Machine-learning estimates, not calculations

Compound  Symmetry  Case  Theory  Remark  Result
GaP  F-43m  N substituting P and migrating via a P vacancy carrying total charge +3, zinc-blende  surrogate HSE06  -  diffusion barrier 2.32 eV
HfO2  Pca21  1NN complex of the V_Hf defect with one O atom in place of a host Hf atom  surrogate HSE06  -  binding energy (attraction positive) for O_Hf(0) + v_Hf(-1) → O_Hf–v_Hf(-1) 1.21 eV
wurtzite ZnO  -  Zr_Zn substitutional defect and a single C interstitial on neighbouring sites  estimated HSE06  shallow levels aren't counted  +2/+1 level, VBM-referenced 2.33 eV
diamond-cubic Ge  Fd-3m  N_i interstitial beside antimony at a germanium site  ML-estimated HSE06  shallow levels aren't counted  ε(+2/+1) above the valence band maximum 0.01 eV
zinc-blende GaSb  F-43m  complex of Cl replacing a Sb atom and Si at a Sb site  ML-predicted HSE06  -  fixed-charge binding energy for Cl_Sb(0) + Si_Sb(-1) → Cl_Sb–Si_Sb(-1) 0.12 eV
SiC  F-43m  vacancy-mediated gold diffusion, 3C, on C's site, paired with a vacancy of C, charge -1  estimated r2SCAN  -  migration barrier 5.31 eV
α-quartz SiO2  -  F at an O site beside Cu replacing a Si atom  surrogate HSE06  shallow levels aren't counted  -1/-2 level, VBM-referenced 4.2 eV
c-BN  -  Ni interstitial adjacent to substitutional La on the B site  ML-estimated HSE06  -  complex binding energy, La_B(0) + Ni_i(+2) → La_B–Ni_i(+2) 0.95 eV
monoclinic Ga2O3  -  nearest-neighbour pair of one Cu atom in place of a host Ga atom and In occupying one Ga site  ML-HSE06  -  binding energy (positive if they attract) (Fermi level at the conduction band's bottom) 0.02 eV
rhombohedral LaAlO3  R-3c  Hf_Al-Ti_Al complex  surrogate HSE06  -  binding energy (positive if they attract) (Hf_Al(+1) + Ti_Al(+1) → Hf_Al–Ti_Al(+2)) -0.04 eV
quartz-type GeO2  -  complex of N substituting for O and a Be atom at an interstitial site  ML-predicted HSE06  -  binding energy (positive if they attract) (Fermi level at mid-gap) 2.3 eV
α-Al2O3  -  Zn(i) carrying total charge 0  ML-estimated r2SCAN  -  kinetic barrier to long-range diffusion 1.52 eV
HfSiO4  I41/amd  Mn on interstitial sites carrying total charge +2, zircon-type  ML-r2SCAN  -  migration barrier 0.41 eV
α-calcium fluoride  -  pair made of a vanadium interstitial defect and substitutional Lu on the Ca site  ML-predicted hybrid DFT (HSE06)  -  association energy (positive = bound) for neutral pair from neutral constituents 1.45 eV
baddeleyite (ZrO2)  -  one Na atom in place of a host Zr atom in the first coordination shell of As substituting for Zr  surrogate HSE06  -  pair binding energy at total charge -2 1.13 eV
wurtzite BeO  -  substitutional Zr on the Be sublattice diffusing with a Be vacancy in the 0 charge state  ML-HSE06  -  migration barrier 2.48 eV
C-type Y2O3  -  vacant Y site directly beside a single Zn atom replacing Y  ML-predicted HSE06  -  pair binding energy at total charge -4 -0.44 eV
CdTe  F-43m  interstitial Ge, q = 0, zinc-blende  surrogate r2SCAN  -  hopping barrier for long-range diffusion 0.6 eV
LiTaO3  -  Ge on interstitial sites with charge +4, rhombohedral  ML-r2SCAN  -  hopping barrier for long-range diffusion 2.35 eV
silicon  -  Na atom at an interstitial site paired with a Si interstitial  surrogate HSE06  -  E_B (neutral) 1.06 eV
2H-WS2  P63/mmc  nearest-neighbor pair of substitutional Zr on the W sublattice and a Sn atom occupying a W site  ML-estimated HSE06  -  binding energy (attraction positive) for Sn_W(-1) + Zr_W(-1) → Sn_W–Zr_W(-2) -0.04 eV
SiGe  F-43m  diffusing Zn interstitials, q = +1, ordered zinc-blende  ML-r2SCAN  -  rate-limiting migration barrier 0.47 eV
hexagonal La2O3  P-3m1  complex of Sb on the La site and an extra, interstitial O atom  ML-estimated HSE06  shallow levels aren't counted  0/-2 transition level relative to the CBM (downward) 2.14 eV
rutile SnO2  -  oxygen vacancy beside chlorine on the oxygen site  estimated HSE06  -  energy released by the reaction Cl_O(+1) + v_O(+2) → Cl_O–v_O(+3) -0.37 eV
HfZrO4  Pc  W at a Hf site beside P in place of one Zr atom, an ordered alloy  surrogate HSE06  -  complex binding energy with E_F at mid-gap 0.53 eV
InGaZnO4  P2/m  Na_In-Si_O pair, an ordered alloy  estimated HSE06  -  binding energy (positive if they attract) (Na_In(-2) + Si_O(0) → Na_In–Si_O(-2)) 0.35 eV
wurtzite AlN  -  first-neighbour pair formed by Ba occupying one Al site and Fe substituting for Al  estimated HSE06  -  binding energy with pair and constituents neutral 0.54 eV
2H-MoS2  P63/mmc  complex of Ca substituting for Mo and a Se atom occupying a S site  surrogate HSE06  -  binding energy of the complex formed via Ca_Mo(0) + Se_S(0) → Ca_Mo–Se_S(0) 0.24 eV
anatase TiO2  I41/amd  nearest-neighbor pair of Zr replacing a Ti atom and a P_O substitution  ML-predicted HSE06  shallow levels aren't counted  ε(+5/-1) − E_V 2.65 eV
zinc-blende GaAs  -  first-neighbour pair formed by the C_As substitutional defect and the Re_Ga substitutional defect  surrogate HSE06  -  stabilization energy of the pair in C_As(-1) + Re_Ga(0) → C_As–Re_Ga(-1) -0.01 eV
sinoite (disilicon dinitride oxide)  -  complex formed by interstitial vanadium and substitutional boron on the silicon site  ML-predicted HSE06  shallow levels aren't counted  (+1/0) defect level above the top of the valence band 3.4 eV
cubic diamond (C)  -  vanadium substitutional next to a P substitutional  ML-HSE06  shallow levels aren't counted  transition level ε(-1/0) measured from the VBM 5.13 eV